# Values estimated by a neural network (not first-principles results)

With ML-r2SCAN+rVV10, we obtain for the VIn2O5(010) surface (Pnma) a specific surface energy of 1.2 J m⁻². Calculations on the (221) surface of Ta3Fe3Si2B (Pm-3) with ML-r²SCAN yield a specific surface energy of 2.8 J m⁻². With ML-r²SCAN, we obtain for the AlAu6Cu(101) surface (I4/mmm) a specific surface energy of 1.1 J m⁻². With ML-r²SCAN, we obtain for the Mg6P2N(0001) surface (P-3m1) a specific surface energy of 0.6 J m⁻². With ML-r²SCAN, we obtain for the AlNi5Ge3(10-16) surface (P6_3/mcm) a specific surface energy of 1.2 J m⁻². With ML-r²SCAN, we obtain for the (10-10) surface of Ti5OsSb3 (P63/mcm) a specific surface energy of 0.9 J m⁻². With ML-r²SCAN, we obtain for the RhNi6V(031) surface (Amm2) a specific surface energy of 2.4 J m⁻². Calculations on the Bi3Ca2(031) surface (Fdd2) with ML-r²SCAN yield a specific surface energy of 0.4 J m⁻². With ML-r²SCAN, we obtain for the (102) surface of Mo8P5 (Pm) a specific surface energy of 2.0 J m⁻². Calculations on the NiAlGe(100) surface (Pnma) with ML-r²SCAN yield a specific surface energy of 1.3 J m⁻². Calculations on the InLiBr4(11-3) surface (P2_1/c) with ML-r2SCAN+rVV10 yield a specific surface energy of 0.2 J m⁻². Calculations on the ordered RbYTe0.5S1.5(001) surface (C2) with ML-r2SCAN+rVV10 yield a specific surface energy of 0.5 J m⁻². Calculations on the InNb13Zr(001) surface (P4/nmm) with ML-r²SCAN yield a specific surface energy of 1.4 J m⁻². Calculations on the TiBeAg2Te4(102) surface (I-42m) with ML-r2SCAN+rVV10 yield a specific surface energy of 0.4 J m⁻². Calculations on the (0001) surface of Li8Ta9N18 (P-31m) with ML-r²SCAN yield a specific surface energy of 0.7 J m⁻². With ML-GGA-PBEsol, we obtain for the Li7SZn(10-12) surface (P3m1) a specific surface energy of 0.5 J m⁻².